According to ML-r²SCAN, Y4Au2O (I4/mmm, #139) has an intrinsic resistivity at 300 K of 97 μΩ-cm.
At the ML-r²SCAN level, Sr3Pt2 (R-3) shows a shear modulus μ of 19.1 GPa.
At the ML-r2SCAN, from the Fermi surface level, CaMg4Pd2 (P42/mnm, #136) shows a directionally averaged Drude plasma energy of 5.34 eV.
According to ML-HSE, Tb12InAu3O24 (C2/c, #15) (remark: without LO-TO splitting) has a highest optical phonon frequency at Γ of 684 1/cm.
At the ML-r²SCAN level, the PaNiAg4 (001) surface (Pmmn, #59) shows an E_ads(C) from r2SCAN of 3.17 eV.
According to an ML model of the study of a defect (r2SCAN, against HSE06's band edges), Sb on the Cu site (Sb_Cu) in NaCu3HfTeSe3 (R3m, #160) (remark: further charges may be stable) has an E_form (mid-gap Fermi level, growth conditions favoring the defect) of 2.19 eV.
At the ML-r²SCAN level, BaSnF6 (R-3, #148) shows a shear modulus μ of 25.9 GPa.
According to ML-r²SCAN, FeMgPd2Ga4 (Amm2) has a formation enthalpy of -0.36 eV atom⁻¹.
At the ML-DD-RSH-CAM level, a Hg-on-Ag antisite defect (Hg_Ag) in Ag2HgGeSe4 (I-4, #82) (remark: further charges may be stable) shows a (0/-) thermodynamic transition level above the valence band edge of 1.25 eV.
At the ML model of the study of adsorption in HSE06 (starting from r2SCAN's structures) level, the BaZrNb2O8 (010) surface (C2/c, #15) shows an adsorption energy E_ads of CO calculated with the HSE06 hybrid functional of -0.24 eV.
At the ML-r²SCAN level, ScIr5S8 (P1, #1) shows a bulk modulus of 142 GPa.
At the ML-HSE06 on a learned potential's paths level, Mg migration by the interstitial mechanism in Mg3Ga2O6 (Pmma) (charge: 3, path: the easiest) shows an E_m of 0.98 eV.
At the ML-r2SCAN+rVV10 with HSE06 band edges level, a vanadium ditelluride contact to 1L WSSe (S side down) (remark: this method failed a lab check) shows an E_c − E_F at the interface of 0.84 eV.
According to ML-r²SCAN, the BaAuSb (103) surface (I41md, #109) has a surface formation energy of 0.54 J/m².
According to ML-r²SCAN, a dilute P solute in Rh (Fm-3m) has a solution energy E_sol (elemental solute reference) of -0.63 eV.
According to ML-r2SCAN+rVV10, melt-quenched amorphous (Al2O3)0.633(P2O5)0.202(BaO)0.165 (remark: a learned potential made the glass) has a mass density (ρ) of 3.15 g/cc.
At the ML-r²SCAN level, Sr4LaIn5Co4Cu4 (Immm, #71) shows a bulk modulus of 54 GPa.
At the ML-r2SCAN+rVV10 level, melt-quenched amorphous Ge35As17Te35Se13 (at.%) (remark: a learned potential made the glass) shows a formation energy per atom of 0.03 eV atom⁻¹.
According to ML-r2SCAN+rVV10, Ca2Ge2Bi2Sb (Cmmm, #65) has a formation enthalpy of -0.43 eV atom⁻¹.
According to ML-r²SCAN, amorphous Co52Sr48 oxide (remark: a learned potential made the glass) has a low-frequency dielectric constant of 12.8.
At the ML-r2SCAN+D3 level, melt-quenched amorphous Ga8Ge28Si17Te37Se10 (at.%) (remark: a learned potential made the glass) shows a formation energy per atom of -0.02 eV atom⁻¹.
At the ML-r²SCAN level, S9Sr5Pt4 (P4/mmm) shows a shear modulus μ of 26.9 GPa.
At the ML-r2SCAN+U and HSE06 level, CaV4O10 (Amm2, #38) shows a static ε_r of 10.4.
According to ML-HSE, Tb3As2S (Immm, #71) (remark: 4f levels left out) has an estimated electronic band gap of 0.00 eV.